Values estimated by a neural network for known or invented materials (not simulated directly).

At the ML-r2SCAN with HSE06 band edges level, Ti<sub>Sc</sub> in cesium scandium double molybdate (CsScMo<sub>2</sub>O<sub>8</sub>) (space group P-3m1) (remark: further charges may be stable) shows an E(0/-1) - E<sub>VBM</sub> of 5.05 eV.
According to ML-r2SCAN with HSE06 band edges, S<sub>F</sub> in HgNaF<sub>3</sub> (space group P2<sub>1</sub>3) (remark: further charges may be stable) has an E(0/-1) - E<sub>VBM</sub> of 2.50 eV.
According to ML-r2SCAN+rVV10 with HSE06 band edges, La on Li's site in Li4BaAl2P4 (space group Immm) (remark: further charges may be stable) has an E(0/-1) - E<sub>VBM</sub> of 1.91 eV.
According to ML-r2SCAN+rVV10 with HSE06 band edges, Si<sub>Sb</sub> in Ga<sub>4</sub>SbAs<sub>3</sub> (space group P-43m) (remark: further charges may be stable) has an E(0/-1) - E<sub>VBM</sub> of 0.01 eV.
At the ML-HSE06 level, Fe<sub>Sc</sub> in Sc<sub>3</sub>YSe<sub>6</sub> (space group P2<sub>1</sub>/m) (remark: further charges may be stable) shows an E(0/-1) - E<sub>VBM</sub> of 0.34 eV.
At the ML-r2SCAN+rVV10 with HSE06 band edges level, interstitial In in Na3In2As3 (space group Cm) (remark: further charges may be stable) shows an E(0/-1) - E<sub>VBM</sub> of 0.95 eV.
At the ML-r2SCAN with HSE06 band edges level, Co<sub>Ca</sub> in AlCoCaO<sub>4</sub> (space group Pnma) (remark: further charges may be stable) shows an E(0/-1) - E<sub>VBM</sub> of 3.34 eV.
At the ML-HSE06 level, Al<sub>Sc</sub> in scandium pyrosilicate (Sc<sub>2</sub>Si<sub>2</sub>O<sub>7</sub>) (space group C2/m) (remark: further charges may be stable) shows an E(0/-1) - E<sub>VBM</sub> of 5.97 eV.
According to ML-HSE06, As<sub>O</sub> in BiLaSbO<sub>6</sub> (space group C2/c) (remark: further charges may be stable) has an E(0/-1) - E<sub>VBM</sub> of 1.65 eV.
According to ML-HSE06, Ni<sub>Ga</sub> in Ga<sub>6</sub>Ca<sub>5</sub>O<sub>14</sub> (space group Cmc2<sub>1</sub>) (remark: further charges may be stable) has an E(0/-1) - E<sub>VBM</sub> of 2.27 eV.
At the ML-r2SCAN with HSE06 band edges level, Al<sub>Si</sub> in TiBa<sub>2</sub>Si<sub>2</sub>O<sub>8</sub> (space group P4bm) (remark: further charges may be stable) shows an E(0/-1) - E<sub>VBM</sub> of 1.45 eV.
At the ML-HSE06 level, P<sub>i</sub> in SnAl<sub>2</sub>Mg<sub>4</sub>Ge<sub>3</sub>P<sub>10</sub> (space group P2<sub>1</sub>) (remark: further charges may be stable) shows an E(0/-1) - E<sub>VBM</sub> of 1.31 eV.
According to ML-HSE06, P<sub>Si</sub> in magnesium silicon arsenide (MgSiAs<sub>2</sub>) (space group I-42d) (remark: further charges may be stable) has an E(0/-1) - E<sub>VBM</sub> of 1.69 eV.
At the ML-HSE06 level, Cu on Y's site in CuYO2 (space group P63/mmc) (remark: further charges may be stable) shows an E(0/-1) - E<sub>VBM</sub> of 0.69 eV.
At the ML-DD-RSH-CAM level, As<sub>Se</sub> in lanthanum diselenide (LaSe<sub>2</sub>) (space group P2<sub>1</sub>/c) (remark: further charges may be stable) shows an E(0/-1) - E<sub>VBM</sub> of 0.00 eV.
According to ML-HSE06, Ca<sub>La</sub> in Ca<sub>2</sub>La<sub>2</sub>O<sub>5</sub> (space group P3) (remark: further charges may be stable) has an E(0/-1) - E<sub>VBM</sub> of 0.62 eV.
According to ML-r2SCAN with HSE06 band edges, O vacancy in CaSi4O9 (space group C2) (remark: further charges may be stable) has an E(0/-1) - E<sub>VBM</sub> of 6.32 eV.
At the ML-r2SCAN+rVV10 with HSE06 band edges level, N<sub>Se</sub> in CuP<sub>2</sub>Se (space group Pbca) (remark: further charges may be stable) shows an E(0/-1) - E<sub>VBM</sub> of 0.47 eV.
According to ML-HSE06, As<sub>i</sub> in DyAsTe (space group Pnma) (remark: further charges may be stable; 4f levels left out) has an E(0/-1) - E<sub>VBM</sub> of 0.40 eV.
At the ML-r2SCAN+rVV10 with HSE06 band edges level, S on Se's site in Sr4Se3S (space group R-3m) (remark: further charges may be stable) shows an E(0/-1) - E<sub>VBM</sub> of 3.52 eV.
At the ML-DD-RSH-CAM level, Li<sub>Zn</sub> in ZnBa<sub>2</sub>Sb<sub>2</sub> (space group Ibam) (remark: further charges may be stable) shows an E(0/-1) - E<sub>VBM</sub> of 0.00 eV.
According to ML-DD-RSH-CAM, N<sub>Te</sub> in HgCu<sub>2</sub>SiTe<sub>2</sub>S<sub>2</sub> (space group C2) (remark: further charges may be stable) has an E(0/-1) - E<sub>VBM</sub> of 0.16 eV.
At the ML-HSE06 level, a vacant phosphorus site in GaKO₁₂P₄ (space group C2/m) (remark: further charges may be stable) shows an E(0/-1) - E<sub>VBM</sub> of 2.88 eV.
At the ML-HSE06 level, Sn<sub>Bi</sub> in VBiCa<sub>2</sub>O<sub>6</sub> (space group Cmc2<sub>1</sub>) (remark: further charges may be stable) shows an E(0/-1) - E<sub>VBM</sub> of 2.28 eV.